Source of all values: a machine-learned model estimating the named method's output, not calculations or measurements. Some random noise has been added.

For the binding energy (neutral pair from neutral constituents, > 0 is attractive) for the vacancy–Au complex (V_C–Au_i) in 4H-carborundum, the ML-estimated HSE06 hybrid DFT value is 7.2 eV.
For Au(111) deposited over H at 2/3 monolayer coverage on CoSi(110) (remark: this method has passed no lab check, and failed one on pairs that react), the ML-estimated r²SCAN+rVV10 relaxed work of adhesion is about 1.68 J/m^2.
The ML-estimated r2SCAN meta-GGA data give the segregation energy (energy change on moving the dopant from inside the semiconductor to its most stable interface site) for the Hf interstitial at the junction of PtSn and Si(111) (remark: an idealized interface) as -2.5 eV.
Q: What is the ML-estimated HSE06 hybrid DFT E$_{bind}$ (neutral pair from neutral constituents, positive means attraction) for a zinc–carbon defect pair (ZnAl–CO) in rhombohedral lanthanum aluminium oxide (R$\bar{3}$c, no. 167)? A: 0.47 eV.
We consider a complex of an iron-for-silicon substitution and a vanadium interstitial in zinc-blende Si₀.₅Ge₀.₅ (an ordered alloy), for which the ML-estimated HSE06 hybrid DFT complex binding energy (neutral pair from neutral constituents, positive if bound) is about 2.2 eV.
Note that the ML-estimated HSE06 hybrid DFT total binding energy (energy released on assembling the neutral cluster from isolated neutral defects) for the vacancy-centred Al3CV cluster in diamond cubic silicon is 3.7 eV.
